Estimates, from a fitted model

# ML-estimated band gap [electron volts]; ML-estimated volume per atom V₀ [Å³]; ML-estimated thermal conductivity κ [W/(m K)]; ML-estimated Debye temperature θ_D [kelvin]; ML-estimated energy of formation [eV atom⁻¹]
Cs2CaS2O6, 6.22 18.21 1.26 275 -2.2
TeHg0.8Mg0.2, 0.26 33.3 0.92 141 -0.32
PbSe0.99Si0.01, 0.25 28.7 1.64 163 -0.49
Zn0.13Mn0.87Ga2S4, 3.48 21.5 3.75 308 -1.0
GaSi2AgSe6, 2.46 24.0 0.72 213 -0.57
NiCl1.6I0.4 (space group R-3m), 2.90 22.5 2.70 194 -0.9
CeSF0.97Cl0.03, 2.10 18.75 2.29 342 -3.3
Cs4CCl6, 5.47 35.0 0.456 118 -1.8
Al0.26Ga0.74CuTe2, 1.44 27.0 3.90 227 -0.39
Zr3KRb2AlCl18, 4.42 28.9 0.68 180 -2.1
Cs3Nb3FeIO10, 2.01 19.16 1.10 264 -2.5
LuTa2NO5, 2.63 11.84 2.47 415 -3.0
Cs0.85Rb0.15Te2O6, 1.34 15.57 2.60 321 -1.3
BaFeIrNdO6, 0.51 12.99 2.77 349 -2.3
Cs2Sn(AsSe3)2, 1.48 32.1 0.55 146 -0.65
Li2Te0.95Ge0.05S3 (space group P21/c), 2.03 20.7 1.38 272 -0.77
Na2CdSi3P2Se13, 2.38 25.7 0.79 193 -0.56
Li0.54Cu0.06As2Sn2, 0.68 25.0 3.24 230 -0.23
SrLaAgSe3, 2.26 26.8 1.05 217 -1.8
FeRh2S4, 0.63 17.10 4.84 332 -0.52
Sr1.4Ca0.6IrO4 (space group I41/acd), 0.47 13.39 2.09 361 -2.3
CsSrGdTe3 (space group Cmcm), 2.43 39.5 0.87 149 -1.7
NdLaSe3, 1.55 27.1 1.15 234 -2.2
Sr0.6Zn0.4O, 4.07 14.52 2.37 405 -2.6